Surrogate-model predictions

Task: estimate the ML-estimated DFT-HSE06 result for Be on Al's site next to C on Al's site in α-Al2O3 (R-3c) (remark: shallow levels aren't counted).
Answer: (-5/-6) CTL above the VBM 7.82 eV

Q: What does ML-estimated DFT-HSE06 give for P on Si's site next to S on C's site in 3C-SiC (F-43m) (remark: shallow levels aren't counted)?
A: The (+2/+1) CTL above the VBM is 1.59 eV.

Q: What does ML-DFT-HSE06 give for a complex of zirconium-site tungsten and a chlorine interstitial defect in m-zirconium oxide (remark: shallow levels aren't counted)?
A: The (-2/-3) CTL above the VBM is 5.16 eV.

Q: What does ML-predicted DFT-HSE06 give for a complex of hafnium-site calcium and hafnium-site yttrium in ferroelectric orthorhombic hafnium dioxide (remark: shallow levels aren't counted)?
A: The (-1/-3) CTL above the VBM is 1.44 eV.